## triclinic BaLi2Zn3PbO7 (space group P1, triclinic)
ML-r2SCAN results
mean LO phonon frequency ωLO: 49 meV

## monoclinic Li2Nb2S3O3 (space group P21/c, monoclinic)
ML-r2SCAN results
mean LO phonon frequency ωLO: 60 meV

## monoclinic La2OF4 (space group C2/c, monoclinic)
ML-r2SCAN results
mean LO phonon frequency ωLO: 53 meV

## monoclinic NaGaMo2O8 (space group C2/c, monoclinic)
ML-r2SCAN results
mean LO phonon frequency ωLO: 57 meV

## orthorhombic Tm(SeO3)Br (space group Pnma, orthorhombic)
ML-r2SCAN results
mean LO phonon frequency ωLO: 41 meV

## pyrochlore Pt2In2O7
ML-r2SCAN results
mean LO phonon frequency ωLO: 42 meV

## tetragonal RbAuF4 (space group I4/mcm, tetragonal)
ML-r2SCAN results
mean LO phonon frequency ωLO: 22 meV

## triclinic Y2Te5O13 (space group P-1, triclinic)
ML-r2SCAN+rVV10 and r2SCAN results
mean LO phonon frequency ωLO: 53 meV

## hexagonal Ba5V3O12Cl (space group P63/m, hexagonal)
ML-r2SCAN results
mean LO phonon frequency ωLO: 38 meV

## hexagonal KBeAs (space group P63/mmc, hexagonal)
ML-r2SCAN results
mean LO phonon frequency ωLO: 31 meV

## CsCdBr3 (space group R3m)
ML-r2SCAN+rVV10 and r2SCAN results
mean LO phonon frequency ωLO: 14 meV

## triclinic GaAgBiSbO6 (space group P-1, triclinic)
ML-r2SCAN results
mean LO phonon frequency ωLO: 50 meV

## trigonal BaFe2Os2O8 (space group P-3, trigonal)
ML-r2SCAN results
mean LO phonon frequency ωLO: 41 meV

## BaSnS2 (space group Pnma)
ML-r2SCAN results
mean LO phonon frequency ωLO: 27 meV

## ScGa2Ge3BiO12 (space group C2/c)
ML-r2SCAN results
mean LO phonon frequency ωLO: 58 meV

## monoclinic Y4Si3 (space group P21/c, monoclinic)
ML-r2SCAN results
mean LO phonon frequency ωLO: 33 meV